Zn4TeSe2S (I-42m)
functional: ML-r2SCAN+rVV10
formation energy from the elements: -0.8 eV per atom

amorphous SiO2/HfO2 with a mixed-oxide dipole layer (50% Ge, 50% W)
functional: ML-DFT-r2SCAN
remark: a learned potential made the glass; this method failed a lab check; the HfO2 is largely crystalline
ΔVt: -0.20 V